| formula | symmetry | theory | remark | result |
|---|---|---|---|---|
| YScO$_3$ | Pnma, #62 | ML-r²SCAN shifted to the HSE06 gap | - | predicted blueshift of the absorption onset from the bandgap 0.162 eV |
| RuAl(110) on NaF(001) (rock salt structure) | - | ML-r²SCAN+rVV10 | this method failed a lab check | Young's contact angle 150 degrees |
| PdSeS | C2/m, #12 | ML-r2SCAN meta-GGA | - | resistivity × MFP, worst axis 265 ×10⁻¹⁶ Ω m² |
| PdSiO$_4$ | I4$_1$md, #109 | ML-r2SCAN meta-GGA | - | electron polaron binding energy E$_p$ 60 meV |
| ZnCu$_2$O$_3$ | P$\bar{3}$m1, #164 | ML-r2SCAN meta-GGA | - | vibrational free energy at 200 K 42.8 meV/atom |
| CuAgAuGa | F-43m | ML-r2SCAN meta-GGA | - | reflectivity at the dip 36.1 % |
| RuCoS$_2$ | P$\bar{4}$m2, #115 | ML-r²SCAN+rVV10 | - | calculated density 5.63 g/cc |
| Ti4Nb3Fe3Sn9 | Cm | ML-r2SCAN meta-GGA | - | magnetization 0.001 T |